Estimates for ideal, clean interfaces

[surrogate r2SCAN+rVV10] bcc Ta(110)/cubic InSb(111)B (remark: this method failed a lab check: work of separation): work of separation = 2.72 J m⁻²
[surrogate r2SCAN+rVV10] fluorite-type PrH2(111)/trigonal TiTe2(0001): work of separation = 1.28 J m⁻²
[surrogate r2SCAN+rVV10] fluorite-type NiSi2(110)/hexagonal Ta2AlC(0001): work of separation = 4.33 J m⁻²
[surrogate r2SCAN+rVV10] orthorhombic Co2Si(100)/cubic Cu3Au(110): work of separation = 3.89 J m⁻²
[surrogate r2SCAN+rVV10] rhombohedral RbLuSe2(11-20)/rhombohedral KHoS2(0001): work of separation = 0.42 J m⁻²
[surrogate r2SCAN+rVV10] cubic LuNiSb(110)/hexagonal WSe2(0001): work of separation = 0.6 J m⁻²
[surrogate r2SCAN+rVV10] AgMg(110)/LaOCl(001) (matlockite structure) (remark: this method failed a lab check: a work of adhesion's change between two substrates): work of separation = 0.34 J m⁻²
[surrogate r2SCAN+rVV10] body-centered tetragonal In(101)/rhombohedral RbIO3(11-20) (remark: this method failed a lab check: work of separation): work of separation = 0.55 J m⁻²
[surrogate r2SCAN+rVV10] tetragonal Hf3Ge2(100)/fluorite-type NiSi2(110): work of separation = 2.9 J m⁻²
[surrogate r2SCAN+rVV10] rock-salt GdSb(100)/cubic YZn(100): work of separation = 2.22 J m⁻²
[surrogate r2SCAN+rVV10] tetragonal ZrSiS(001)/monoclinic ScTaO4(010) (remark: this method failed a lab check: work of separation): work of separation = 1.09 J m⁻²
[surrogate r2SCAN+rVV10] tetragonal HfO2(101)/orthorhombic AlGaN2(110) [wurtzite (10-10)]: work of separation = 2.04 J m⁻²
[surrogate r2SCAN+rVV10] monoclinic Ta2O5(100)/trigonal SrSb2O6(10-11): work of separation = 1.31 J m⁻²
[surrogate r2SCAN+rVV10] cubic V3Sn(110)/cubic Pd3Sn(111): work of separation = 4.03 J m⁻²
[surrogate r2SCAN+rVV10] trigonal GeO2(10-10)/orthorhombic Gd3GaO6(110): work of separation = 2.48 J m⁻²
[surrogate r2SCAN+rVV10] P6222 NbSi2(10-11) on Fm-3m Ag(110): work of separation = 2.1 J m⁻²